Calculated results with some random noise added

zinc-blende AlAs (F-43m), nearest-neighbour pair of a vacant Al site and the As vacancy | approximate HSE06 | transition level for 0/-2 relative to the VBM: 0.66 eV
monoclinic ZrO2, H_i defect directly beside a single La atom replacing Zr | approximate HSE06 | energy released by the reaction La_Zr(-1) + H_i(+1) → La_Zr–H_i(0): 0.6 eV
ZnTe, Si interstitial [+2], zinc-blende | approximate r2SCAN | kinetic barrier to long-range diffusion (in all three dimensions): 0.73 eV
C-type Sc2O3, Si_Sc-V_Sc complex | approximate HSE06 (remark: the host may rearrange around Si_Sc–v_Sc(+3); the host may rearrange around Si_Sc–v_Sc(+2)) | thermodynamic charge transition level (+3/+2) from the valence band: 0.4 eV
bulk hexagonal BN, nearest-neighbor pair of a Si_B substitution and a Si atom occupying a B site | approximate HSE06 | CBM-referenced depth of ε(+2/+1): 2.99 eV
hexagonal La2O3, Y at a site normally held by La adjacent to the Al-on-La substitution | approximate HSE06 (remark: a level of Y_La(-1) may be missing) | equilibrium binding energy at the conduction band's bottom: -0.24 eV
θ-Al2O3, silicon atom occupying an aluminum site paired with an aluminum vacancy | approximate HSE06 (remark: the host may rearrange around Si_Al–v_Al(0); the host may rearrange around Si_Al–v_Al(-1)) | transition level for 0/-1 relative to the VBM: 1.14 eV
monoclinic HfO2 (P21/c), S on O's site next to Ti on Hf's site | approximate HSE06 | energy gain upon S_O(0) + Ti_Hf(0) → S_O–Ti_Hf(0): 0.41 eV
Hf0.5Zr0.5O2 in hafnia's polar orthorhombic form, with Hf and Zr in alternate (001) planes, tungsten substituting for hafnium next to yttrium substituting for zirconium | approximate HSE06 (remark: some electrons of W_Hf–Y_Zr(-5) may be the host's own; some electrons of W_Hf–Y_Zr(-7) may be the host's own; W_Hf–Y_Zr(-7) may not be converged) | thermodynamic charge transition level (-5/-7) from the valence band: 5.52 eV
diamond, empty C lattice site next to a single B atom replacing C | approximate HSE06 | binding energy (positive if they attract) (B_C(-1) + v_C(0) → B_C–v_C(-1)): 1.4 eV
zinc-blende GaAs, substitutional Mg on the Ga site in the first coordination shell of the Ga monovacancy | approximate HSE06 (remark: Mg_Ga–v_Ga can rearrange into a lower defect; v_Ga can rearrange into a lower defect) | energy gain upon Mg_Ga(-1) + v_Ga(-1) → Mg_Ga–v_Ga(-2): -0.24 eV
silicon, nearest-neighbour pair of a single Al atom replacing Si and Pt occupying one Si site | approximate HSE06 | binding energy (positive if they attract) (Al_Si(-1) + Pt_Si(+1) → Al_Si–Pt_Si(0)): 1.51 eV
wurtzite GaN, Sn substituting for Ga paired with substitutional O on the N site at nearest-neighbour distance | approximate HSE06 | binding energy in the neutral charge state: 1.01 eV
InGaZnO4 (P2/m), substitutional lithium on the zinc sublattice next to nitrogen on the oxygen site, an ordered alloy | approximate HSE06 (remark: the host may rearrange around Li_Zn–N_O(+6); Li_Zn–N_O(+6) may not be converged; N_O(+5) may not be converged) | binding energy of the pair in charge state +6: 1.43 eV
Cu (Fm-3m), In_Cu-V_Cu pair, fcc | approximate r2SCAN | activation energy for migration (in all three dimensions): 1.07 eV
4H-SiC (P63mc), titanium atom occupying a silicon site beside chlorine replacing a carbon atom | approximate HSE06 | location of ε(+1/0) above the valence band edge: 2.68 eV
bixbyite Y2O3, Hf on Y's site next to a vacancy of Y | approximate HSE06 | binding energy (positive if they attract) (Fermi level at mid-gap): 1.09 eV
rhombohedral LaAlO3, missing O atom | approximate HSE06 | +1/0 ionization level above the VBM: 4.18 eV
hafnon, HfSiO4, substitutional nitrogen on the oxygen sublattice paired with nitrogen replacing an oxygen atom | approximate HSE06 (remark: the host may rearrange around N_O–N_O(+3)) | thermodynamic charge transition level (+3/+2) from the valence band: 1.62 eV
α-quartz SiO2, C_O-Cu_i complex | approximate HSE06 | association energy for C_O(+1) + Cu_i(+1) → C_O–Cu_i(+2): 0.36 eV
wurtzite AlN, extra N atom between lattice sites next to the S-on-N substitution | approximate HSE06 (remark: the host may rearrange around S_N–N_i(+2)) | binding energy of the +2 complex: -1.53 eV
β-Ga2O3, Cl occupying one O site directly beside the N_O substitutional defect | approximate HSE06 | stabilization energy of the pair in Cl_O(+1) + N_O(0) → Cl_O–N_O(+1): 0.08 eV
GaP (F-43m), La migration by the interstitial mechanism, zinc-blende, charge +3 | approximate r2SCAN | migration barrier (in all three dimensions): 0.64 eV
Ru, Zn_Ru bound to a nearest-neighbour Ru vacancy, hcp | approximate r2SCAN | migration enthalpy (in all three dimensions): 1.89 eV
quartz-type GeO2, complex of Si occupying one Ge site and a single Al atom replacing Ge at nearest-neighbour separation | approximate HSE06 | complex binding energy for total charge -1: -0.45 eV
Si2N2O (Cmc21), N on O's site next to N on O's site | approximate HSE06 | transition level above valence band (+2/+1): 0.01 eV
rock-salt MgO, boron substituting for magnesium next to substitutional sodium on the magnesium sublattice | approximate HSE06 (remark: some electrons of B_Mg(-2) may be the host's own) | binding energy (positive if they attract) (Fermi level at the conduction band's bottom): 0.31 eV
bixbyite In2O3, complex of nitrogen replacing an oxygen atom and silicon substituting for indium | approximate HSE06 | association energy for N_O(+3) + Si_In(+1) → N_O–Si_In(+4): 1.08 eV
Rh (Fm-3m), In substituting Rh and migrating via a Rh vacancy, fcc | approximate r2SCAN | activation energy for migration (in all three dimensions): 1.82 eV